Calculated results with some random noise added

approximate HSE run on beta-silicon nitride, V_{Si}-P_{Si} (remark: the host may rearrange around P_Si–v_Si(0); P_Si–v_Si can rearrange into a lower defect; v_Si can rearrange into a lower defect) finished: pairing energy for P_{Si}^{•} + V_{Si}′ -> (P_{Si}–V_{Si})^{×} (positive = bound) = 1.54 eV
approximate HSE run on gallium phosphide (GaP), O_{P}-O_{P} finished: pairing energy for O_{P}′ + O_{P}′ -> (O_{P}–O_{P})′′ (positive = bound) = 0.67 eV
approximate HSE run on indium phosphide (InP), V_{In}-Zn_{In} (remark: Zn_In–v_In(0) can rearrange into a lower defect; the host may rearrange around Zn_In–v_In(0); Zn_In–v_In can rearrange into a lower defect; v_In(0) can rearrange into a lower defect; the host may rearrange around v_In(0); v_In can rearrange into a lower defect) finished: pairing energy for Zn_{In}′ + V_{In}^{×} + h⁺ -> (Zn_{In}–V_{In})^{×} (positive = bound) = 2.32 eV
approximate HSE run on low quartz (silica), Li_{i}-N_{O} (remark: the host may rearrange around N_O–Li_i(-2); some electrons of N_O–Li_i(-2) may be the host's own; the host may rearrange around Li_i(-1)) finished: pairing energy for Fermi level at the conduction band minimum (positive = bound) = -0.05 eV
approximate r²SCAN run on bixbyite indium oxide [Ia-3], diffusion of interstitial chlorine, +1 charge state finished: barrier to long-range migration in three dimensions = 1.35 eV
approximate HSE run on monoclinic gallium oxide, V_{Ga}-F_{O} (remark: v_Ga can rearrange into a lower defect) finished: pairing energy for neutral pair from neutral constituents (positive = bound) = 3.58 eV
approximate HSE run on monoclinic zirconia [P2_1/c], diffusion of interstitial titanium, +4 charge state finished: migration barrier along [1 0 1] = 2.02 eV
approximate HSE run on o-hafnium oxide [Pca2_1], Ti_{Hf}-C_{O} finished: (2-/3-) CTL above the VBM = 4.78 eV
approximate HSE run on zinc-blende GaAs [F-43m], Sn on Ga's site next to a vacancy of Ga (remark: Sn_Ga–v_Ga can rearrange into a lower defect; v_Ga can rearrange into a lower defect) finished: pairing energy for Sn_{Ga}^{•} + V_{Ga}′ -> (Sn_{Ga}–V_{Ga})^{×} (positive = bound) = 0.73 eV
approximate HSE run on alpha-Al2O3 [R-3c], Ge on Al's site next to a vacancy of O (remark: Ge_Al–v_O(-3) can rearrange into a lower defect; Ge_Al–v_O can rearrange into a lower defect; some electrons of Ge_Al(-3) may be the host's own) finished: pairing energy for Ge_{Al}′′′ + V_{O}^{×} -> (Ge_{Al}–V_{O})′′′ (positive = bound) = 3.73 eV
approximate HSE run on ordered Hf0.5Zr0.5O2 [Pc], H_{i}-La_{Hf}, compositionally ordered alloy finished: (+/0) CTL above the VBM = 1.2 eV
approximate HSE run on rhombohedral lanthanum aluminate, N_{O}-Ca_{La} finished: pairing energy for Ca_{La}′ + N_{O}^{•••} -> (Ca_{La}–N_{O})^{••} (positive = bound) = 1.2 eV
approximate HSE run on wurtzite GaN [P63mc], Li on Ga's site next to S on N's site finished: (+/0) CTL above the VBM = 0.38 eV
approximate HSE run on 3C-SiC [F-43m], vacancy of C next to a vacancy of Si (remark: v_Si can rearrange into a lower defect) finished: pairing energy for V_{C}^{•} + V_{Si}′ -> (V_{C}–V_{Si})^{×} (positive = bound) = 3.72 eV
approximate HSE run on zinc oxide (ZnO), S_{O}-Li_{Zn} (remark: Li_Zn–S_O(+3) has rearranged away from the named sites; Li_Zn–S_O(+3) may not be converged) finished: (3+/+) CTL above the VBM = 0.38 eV
approximate HSE run on diamond cubic Si [Fd-3m], Sn on Si's site next to interstitial Cu finished: pairing energy for Sn_{Si}^{×} + Cu_{i}^{×} -> (Sn_{Si}–Cu_{i})^{×} (positive = bound) = 0.32 eV
approximate HSE run on hexagonal lanthanum oxide [P-3m1], O_{i}-F_{O} (remark: F_O–O_i(-1) has rearranged away from the named sites) finished: pairing energy for F_{O}^{•} + O_{i}′′ -> (F_{O}–O_{i})′ (positive = bound) = 0.53 eV
approximate HSE run on aluminum nitride (AlN), Ti_{Al}-Ga_{Al} finished: (+/0) CTL above the VBM = 3.89 eV
approximate HSE run on ZnTe [F-43m], Zn vacancy finished: (0/-) CTL above the VBM = 0.44 eV
approximate HSE run on cubic yttrium oxide [Ia-3], Zr_{Y}-Ca_{Y} finished: pairing energy for Ca_{Y}′ + Zr_{Y}^{×} -> (Ca_{Y}–Zr_{Y})′ (positive = bound) = -0.03 eV
approximate HSE run on IGZO (InGaZnO4) [P2/m], V_{In}-N_{O}, compositionally ordered alloy (remark: the host may rearrange around v_In(0)) finished: pairing energy for neutral pair from neutral constituents (positive = bound) = 3.33 eV
approximate HSE run on germanium (Ge), V_{Ge}-V_{Ge} finished: (2-/3-) CTL above the VBM = 0.41 eV
approximate r²SCAN run on rutile germanium dioxide [P4_2/mnm], migration of the Al_{Ge}–V_{Ge} pair, -5 charge state (remark: The guest and the vacancy have formal charges of one sign, so they may repel, and be kept together only by the definition) finished: migration barrier along [1 -1 0] = 2.29 eV
approximate HSE run on rutile tin dioxide [P4_2/mnm], Sb_{Sn}-Al_{Sn} finished: (+/0) CTL above the VBM = 0.37 eV